ML-r2SCAN+rVV10 with HSE06 band edges predicts that R-3m NaScO2(0001) on P42/mnm SnO2(101) has a valence band offset E_v(NaScO2) − E_v(SnO2) of 2.29 eV.
an ML model of a learned potential predicts that amorphous La50Al25Si25 oxynitride with 31% N has a ρ_mass of 4.90 g/cm3.